# Predictions of a model fitted to DFT (not calculations)

crystal; functional; remark; Young modulus [GPa]
amorphous La79Cu21 oxide; ML-r2SCAN+rVV10; a learned potential made the glass; 78
amorphous N59Si41 at 2.982 g/cm³; ML-r2SCAN+rVV10; a learned potential made the glass; 263